Estimated by a model fitted to DFT

An O vacancy defect neighboring a Co interstitial defect in monoclinic gallium(III) oxide was studied in ML-predicted DFT-HSE06 (remark: shallow levels aren't counted), where its transition level ε(2+/+) measured down from the CBM equals 1.59 eV. A P atom occupying a Ga lattice site neighboring a Te atom occupying a N lattice site in wurtzite gallium nitride in P63mc was studied in ML-estimated DFT-HSE06, where its pair binding energy ((P_Ga–Te_N)[+] formed from P_Ga[0] + Te_N[+], isolated defects minus complex) equals 1.17 eV. Within ML-predicted DFT-HSE06, an As atom occupying a Zr lattice site neighboring a Nb atom occupying a Zr lattice site in monoclinic zirconium dioxide in P21/c is found to have a pair binding energy ((As_Zr–Nb_Zr)[4−] formed from As_Zr[3−] + Nb_Zr[−], isolated defects minus complex) of -0.25 eV. Within estimated DFT-r2SCAN, Vac_Al-mediated Mn_Al diffusion in Al2O3 (aluminum oxide) in R-3c (corundum, q = +1) is found to have a migration barrier of 2.94 eV.